tetragonal Ta15Si2B3 (I-4m2, tetragonal)
functional: ML-r²SCAN
interband contribution to ε2 at 0.75 eV: 54

tetragonal EuZr3N2O2 (P4/mmm, tetragonal)
functional: ML-r²SCAN
ρλ: 17.0 ×10⁻¹⁶ Ω m²

cubic Sc2Mn3C3N (P-43m, cubic)
functional: ML-r²SCAN
interband contribution to ε2 at 1.25 eV: 23.7

Mn3Ir2Ga (Fd-3m)
functional: ML-r²SCAN
transverse acoustic velocity: 2.53 km/s

monoclinic Sr2CuAl2 (C2/m, monoclinic)
functional: ML-r²SCAN
−ε′/ε″ (633 nm): 0.34

InNiAl3 (P21/m)
functional: ML-r²SCAN
interband contribution to ε2 at 1 eV: 50.9

monoclinic ZrNbN3 (C2/c, monoclinic), (22-1) face
functional: ML-r²SCAN
E − E_VBM of occupied surface states: 0.342 eV

trigonal BaPdCr2O8 (P-3, trigonal)
functional: ML-r²SCAN
electron mass m* in the basal (ab) plane: 4.8 m0